# Properties predicted by machine learning for possibly hypothetical materials

Q: What does ML-r2SCAN give for orthorhombic Sr2ScIrGa3Ge2 in #38?
A: The plasma energy is 3.00 eV.

Task: estimate the ML-r2SCAN+U result for RbVO(PO4) in P212121.
Answer: K0 32.6 GPa